Estimates, from a fitted model

For each compound: ML-estimated bandgap [eV]; ML-estimated Debye characteristic temperature [K]; ML-estimated room-temperature thermal conductivity [W/(m K)]; ML-estimated formation enthalpy [eV per atom]
Zn(BrO3)2: 4.87 244 1.67 -0.36
KYO2: 6.05 463 6.6 -3.1
Cs2SnI4Cl2: 1.72 105 0.404 -1.3
LiRb2MnO4: 2.07 273 1.43 -1.9
Co0.28Mn0.72O [Fm-3m, #225]: 3.21 482 5.5 -1.8
TiTl0.95K0.05S2: 0.97 210 1.60 -1.2
Ga0.8B0.2N: 3.86 677 16.2 -0.76
Cd8B5S15F: 2.76 236 1.35 -0.69
Ba3MoO6: 3.03 266 1.27 -2.8
AlPS2: 2.14 304 6.5 -0.9
ZnC0.25Ti0.75N2: 2.49 439 3.42 -0.8
Sr2.36Sm1.64Bi3: 0.03 166 0.95 -1.0
Sb1.63Bi0.37S0.27Se2.73: 1.01 177 0.62 -0.26
AgAlS1.95Te0.05: 3.22 268 0.73 -0.9
Sr2Ru3O9: 0.19 345 4.04 -1.7
Bi2.9La1.1Ti3O12: 3.57 382 1.09 -2.6
SnP2: 0.88 308 15.0 -0.13
HNa0.3Rb0.7: 4.55 228 1.73 -0.27
Sn3Ga3.97In0.03 [P6_3/m, #176]: 0.49 231 10.2 -0.03
BiSBr0.99Pb0.01: 1.90 147 0.82 -0.57
RbHf2.91Ti0.09VCl11: 1.83 172 1.06 -2.0
Cd0.2Sr0.8O: 3.82 390 2.96 -2.7
GaAgTeS [Cc, #9]: 1.82 205 0.87 -0.47
Eu2Si2ZnS6O: 2.60 290 1.43 -1.7